ML estimates for real and hypothetical materials

Li4V2Ge2P2C2O17 (P21, monoclinic) by ML-r²SCAN+U and HSE06 => refractive index 1.7
CaPb (Cmcm, orthorhombic) by ML-r²SCAN => volume 32 Å³/atom
ScZr2VC4 (P2/m, monoclinic) by ML-r²SCAN => interband ε2 (3 eV) 12
LiMn10O20 (C2/c, monoclinic) by ML-r²SCAN+U shifted to the HSE06 gap => refractive index at 589 nm (along c) 2.6
SrCa3Sn4Pd5 (P-6, hexagonal) by ML-r²SCAN => volume 23 Å³/atom
Cs2HgSnTe4 (R-3, rhombohedral) by ML-r²SCAN and r²SCAN+rVV10 => ionic permittivity 4.2
PdAuSb2 (P-3m1, trigonal) by ML-r²SCAN => mean sound speed 1.6 km/s
Sc2YS (R3m, rhombohedral) by ML-r²SCAN => mean interband ε2 from 800 to 2500 nm 30